Machine-learning estimates, not calculations

ML-predicted HSE06 gives the nearest-neighbour configuration of the Be-on-Sn substitution and one Ga atom in place of a host O atom in rutile SnO2 in P42/mnm a neutral-state association energy of 5.14 eV.

estimated HSE06 predicts that Sn at a Zn site next to an extra, interstitial Mn atom in wurtzite ZnO has a binding energy (positive if they attract) (Sn_Zn(+2) + Mn_i(+1) → Sn_Zn–Mn_i(+3)) of -0.94 eV.

surrogate HSE06 predicts that an extra C atom between lattice sites and an extra Mn atom between lattice sites side by side in rutile TiO2 (remark: shallow levels aren't counted) has a position of the +1/0 level above the VBM of 2.96 eV.

estimated HSE06 gives the Sb interstitial in the +5 charge state in Sc2O3 (bixbyite) a rate-limiting migration barrier of 2.41 eV.

ML-predicted r2SCAN gives Mg_int [+2] in zinc-blende ZnTe a rate-limiting migration barrier of 0.75 eV.

ML-estimated HSE06 gives P on C's site next to Se on Si's site in 3C-SiC in F-43m (remark: shallow levels aren't counted) a ε(+2/+1) above the valence band maximum of 1.53 eV.

ML-predicted HSE06 predicts that the Ag_Si substitutional defect as a nearest neighbour of the Bi_Si substitutional defect in diamond cubic Si has a binding energy (positive if they attract) (Ag_Si(-1) + Bi_Si(+1) → Ag_Si–Bi_Si(0)) of 0.84 eV.

ML-estimated HSE06 gives an extra, interstitial Li atom beside a F interstitial in β-Ga2O3 an energy lowering upon pairing, F_i(0) + Li_i(+1) → F_i–Li_i(+1) of 0.37 eV.

estimated HSE06 gives niobium at a silicon site beside an indium atom occupying a silicon site in ZrSiO4 in I41/amd a E_B (neutral) of 4.32 eV.

ML-estimated HSE06 predicts that Mg on Ti's site next to P on Ti's site in tetragonal SrTiO3 in I4/mcm has a binding energy of the complex formed via Mg_Ti(-2) + P_Ti(+1) → Mg_Ti–P_Ti(-1) of 0.16 eV.

ML-predicted HSE06 gives a complex of As replacing a N atom and an extra, interstitial Li atom in c-BN a neutral binding energy of 0.68 eV.

ML-estimated HSE06 predicts that interstitial Pd diffusion in La2O3 in P-3m1 (hexagonal, charge +2) has a migration barrier of 1.52 eV.

ML-HSE06 gives Ga occupying one As site next to a single Li atom replacing Ga in cubic GaAs (remark: shallow levels aren't counted) a -1/-2 level, VBM-referenced of 0.83 eV.

surrogate HSE06 gives substitutional magnesium on the silicon sublattice beside a K_Si substitution in beta-Si3N4 in P63/m (remark: shallow levels aren't counted) a transition level above valence band (-2/-3) of 2.38 eV.

ML-predicted HSE06 gives the K_i defect and C occupying one O site side by side in monoclinic HfO2 in P21/c a binding energy with pair and constituents neutral of 3.31 eV.

ML-estimated HSE06 predicts that the C-on-N substitution and Mn at an interstitial site side by side in wurtzite GaN in P63mc has an energy released by the reaction C_N(-1) + Mn_i(+1) → C_N–Mn_i(0) of 1.15 eV.